Surrogate-model predictions

{"formula": "cubic boron arsenide", "case": "Cd_B–Mn_i", "xc": "ML-predicted HSE06", "binding energy for Cd_B (q = -1) + Mn_i (q = 0) -> (Cd_B–Mn_i) (q = -1) (positive if bound) [eV]": 0.29}
{"formula": "aluminum nitride (AlN)", "case": "C_Al–Hf_Al", "xc": "ML-estimated HSE06", "remark": "shallow levels aren't counted", "(0/2-) transition level above the valence band [eV]": 4.55}
{"formula": "HZO (HfZrO4)", "sg": "No. 7", "case": "Lu_Hf–Cu_i, an ordered alloy", "xc": "ML-HSE06", "binding energy for Fermi level at the conduction band minimum (positive if bound) [eV]": 0.1}
{"formula": "3C-silicon carbide", "sg": "No. 216", "case": "Cd_C–N_i", "xc": "estimated HSE06", "binding energy for Fermi level in the middle of the gap (positive if bound) [eV]": 1.8}
{"formula": "cubic calcium fluoride", "case": "C_F–S_F", "xc": "estimated HSE06", "binding energy for C_F (q = 0) + S_F (q = -1) -> (C_F–S_F) (q = -1) (positive if bound) [eV]": 2.03}
{"formula": "monoclinic hafnia", "case": "B_Hf–Na_i", "xc": "ML-estimated HSE06", "binding energy for B_Hf (q = 0) + Na_i (q = +1) -> (B_Hf–Na_i) (q = +1) (positive if bound) [eV]": 1.22}
{"formula": "aluminum arsenide (AlAs)", "case": "N_As–Cr_i", "xc": "ML-HSE06", "remark": "shallow levels aren't counted", "(0/-) acceptor level below the conduction band [eV]": 0.03}
{"formula": "cubic indium(III) oxide", "case": "Be_i–Be_i", "xc": "surrogate HSE06", "binding energy for Fermi level at the host's own trapped hole's level (positive if bound) [eV]": -1.24}
{"formula": "tungstenite (tungsten disulfide)", "sg": "No. 194", "case": "B_W–Zn_W", "xc": "surrogate HSE06", "remark": "shallow levels aren't counted", "(0/-) acceptor level above the valence band [eV]": 0.29}
{"formula": "monoclinic zirconium dioxide", "sg": "No. 14", "case": "C_Zr–S_O", "xc": "surrogate HSE06", "remark": "shallow levels aren't counted", "(6+/4+) transition level above the valence band [eV]": 0.81}
{"formula": "InGaZnO4", "sg": "P2/m", "case": "Fe on Zn's site next to Sn on In's site, an ordered alloy", "xc": "ML-HSE06", "binding energy for Fermi level in the middle of the gap (positive if bound) [eV]": -0.36}
{"formula": "Si3N4", "sg": "P63/m", "case": "Re migration by the interstitial mechanism, β-phase, charge +2", "xc": "surrogate r2SCAN", "migration barrier [eV]": 1.04}
{"formula": "hexagonal boron nitride", "case": "Be_B–Fe_B", "xc": "surrogate HSE06", "binding energy for neutral defects (positive if bound) [eV]": 1.44}
{"formula": "hexagonal lanthana", "sg": "No. 164", "case": "Br_i migration, q = -1", "xc": "ML-estimated r2SCAN", "migration barrier [eV]": 0.9}
{"formula": "gallium phosphide (GaP)", "case": "La_Ga–Sn_Ga", "xc": "ML-estimated HSE06", "binding energy for La_Ga (q = 0) + Sn_Ga (q = +1) -> (La_Ga–Sn_Ga) (q = +1) (positive if bound) [eV]": 0}
{"formula": "zincblende SiGe", "case": "Bi_Si–P_Ge, an ordered alloy", "xc": "ML-HSE06", "remark": "shallow levels aren't counted", "(2+/0) transition level below the conduction band [eV]": 0.67}